Compound & Theory & Remark & Density [g/cm³] \\
\hline
melt-quenched amorphous (Al2O3)0.64(La2O3)0.19(Y2O3)0.17 & ML-r2SCAN+rVV10 & a learned potential made the glass & 4.3 \\